These calculated values have been blurred a little, so none is exact

monoclinic HfO2, S_O substitutional defect with In substituting for Hf as its nearest neighbour by approximate HSE06 (remark: a level of In_Hf–S_O may be missing) -> position of the +1/-1 level above the VBM 2.48 eV